Li2Zn2BiP3Se8S4 in C2/m by ML-r²SCAN+rVV10 -> effective mass of a hole (m*h) 1.46 m₀
Na2GeO2(OH)2 in P-1 by ML-r²SCAN -> ΔHf -1.65 eV/atom
BAsO4 in Cmmm, (010) surface by ML-r²SCAN -> E_vac − E_VBM 8.00 eV
CdRh on a-HfO2 by ML-r²SCAN (remark: a learned potential made the glass; this method failed a lab check) -> effective metal work function 4.01 eV
Al0.4375Ga0.5625As0.375P0.625/InAlP (In content 87.5%) heterostructure on a (110) InP substrate by ML-HSE06 + spin-orbit coupling (remark: this method failed a lab check) -> VBO (Al0.4375Ga0.5625As0.375P0.625 − In0.875Al0.125P) 0.28 eV
O-terminated diamond(110)/trichromium silicide interface by ML-r²SCAN -> specific interfacial energy -1.39 J m⁻²
amorphous Ti oxynitride with 50% N by ML-r²SCAN with HSE06's shift (remark: a learned potential made the glass; this method failed a lab check) -> predicted optical band gap Eg from the Tauc plot 2.86 eV
Tb3CuSnS7 in I-42m by ML-HSE06 (remark: 4f levels left out) -> predicted E_gap 2.58 eV
K2MgTe2 (potassium magnesium telluride) in Ibam by ML-r²SCAN -> effective mass of a hole (m*h) 1.90 m₀
HfPt3 on InAlAs2(001) by ML-r²SCAN with HSE06 band edges (remark: this method failed a lab check) -> Ec − EF at the interface 0.64 eV
amorphous (Pb0.8Sr0.2)O by ML-r²SCAN+rVV10 (remark: a learned potential made the glass) -> E 32.0 GPa
In0.5Al0.5As/Al0.125Ga0.875As0.625Sb0.375 on InP(001) by ML-HSE06 + spin-orbit coupling (remark: this method failed a lab check) -> VBO (In0.5Al0.5As − Al0.125Ga0.875As0.625Sb0.375) -0.59 eV
Li2TlPS4 in I-42m by ML-r²SCAN -> static relative permittivity 18.0
crystalline PdMo on a-ZrO2 by ML-r²SCAN (remark: a learned potential made the glass) -> unrelaxed work of adhesion 2.44 J m⁻²
Bi2Te2S in P21/m, neutral bismuth monovacancy (V_Bi), Bi-rich growth conditions by ML-r²SCAN -> defect formation energy 1.66 eV
AgZn2InS4 in I-42m by ML-r²SCAN (remark: without LO-TO splitting) -> highest Γ-point phonon frequency 329 cm-1
Ba3IrO6 (barium iridium oxide) in P21/c by ML-r²SCAN+rVV10 -> average electron effective mass 1.27 m₀
K0.5Ag0.5NbO3/strontium zirconate heterostructure on a (001) NdScO3 substrate by an ML model of a dielectric-dependent hybrid + spin-orbit coupling (remark: this method failed a lab check) -> CBO (SrZrO3 − K0.5Ag0.5NbO3) 2.39 eV
hexagonal zinc(0001) deposited on hexagonal molybdenum diselenide (0001) by ML-r²SCAN+rVV10 (remark: this method failed a lab check) -> ideal work of separation (W_sep) 0.45 J m⁻²
silicon(110)/Sc5Si3 interface, with N segregated at the interface by ML-r²SCAN -> specific interfacial energy -0.21 J m⁻²
Sr2Ti6O13 (strontium titanium oxide) in C2/m by ML-r²SCAN -> ΔHf -3.35 eV/atom
Cd(GeH4Bi2S)2(SGeBi)2·2H2O in P-1 by ML-r²SCAN+rVV10 (remark: without LO-TO splitting) -> highest Γ-point phonon frequency 3106 cm-1
GeSiO4 in P3121, nitrogen incorporated on the oxygen sublattice (N_O) by ML-HSE06 (remark: further charges may be stable) -> (+/0) CTL above the VBM 1.34 eV
HfTiMoRh intermetallic in P4mm by ML-r²SCAN -> predicted E_gap 0.00 eV
Na0.5Ag0.5TaO3/PbSn0.5Ti0.5O3 heterostructure on a (001) LaScO3 substrate by an ML model of a dielectric-dependent hybrid + spin-orbit coupling (remark: this method failed a lab check) -> CBO (PbSn0.5Ti0.5O3 − Na0.5Ag0.5TaO3) 0.07 eV
amorphous Al19.2Y11.1Hf8.1O61.6 by ML-r²SCAN with HSE06's shift (remark: a learned potential made the glass; this method failed a lab check) -> predicted optical band gap Eg from the Tauc plot 5.80 eV
amorphous Mg-doped GeO2 (17 cation % Mg) by ML-r²SCAN+rVV10 (remark: a learned potential made the glass) -> E_form -1.88 eV/atom
SrFe2Se4 (strontium iron selenide) in Cccm by ML-r²SCAN+rVV10 (remark: without LO-TO splitting) -> highest Γ-point phonon frequency 305 cm-1
Ta11ReGe24 in C222 by ML-r²SCAN -> free-carrier plasma frequency 2.63 eV
Y15Zn16Ir3Pt2Au in P4/mmm by ML-r²SCAN -> shear modulus 37.7 GPa
Hf12AuMg3 in Pmmm by ML-r²SCAN -> ΔHf -0.01 eV/atom
Cs4Ti(SCN)8 in P4/n by ML-r²SCAN+rVV10 -> ΔHf -0.39 eV/atom